Surrogate-model predictions

a cubic SrF2 (110)/tetragonal CuAlS2 (101) stack was studied in estimated r²SCAN+rVV10, where its interface separation energy equals 0.8 J/m2. Within estimated r²SCAN+rVV10, a fcc Rh (100)/cubic GaP (110) stack (remark: this method failed a lab check: work of separation) is found to have an interface separation energy of 3.7 J/m2. Within estimated r²SCAN+rVV10, a cubic YPd3 (111)/cubic AuZn (111) stack is found to have an interface separation energy of 2.7 J/m2. Within estimated r²SCAN+rVV10, a cubic LaRh2 (100)/cementite-type Cr3C (011) stack is found to have an interface separation energy of 3.9 J/m2.